compound & space group & system & functional & remark & result \\
\hline
KHF2 & I4/mcm & interstitial Li & ML-r2SCAN with HSE06 band edges & further charges may be stable & (0/+) level relative to the valence band maximum 8.60 eV \\
a-SiAlON (35 at.% Si, 2.6 at.% Al, 39.3 at.% O and 23.1 at.% N) & - & - & ML-r2SCAN & a learned potential made the glass & per-atom formation energy -2.13 eV atom⁻¹ \\
R3̄m Al₄C₃(0001)/F4̄3m BAs(110) interface & - & - & ML-r2SCAN+rVV10 & this method failed a lab check & work of separation 0.57 J/m^2 \\
amorphous Al₂O₃ covered by crystalline Au₃HfN₄ & - & - & ML-r2SCAN & a learned potential made the glass & work of adhesion Wad for rigid separation 1.40 J/m^2 \\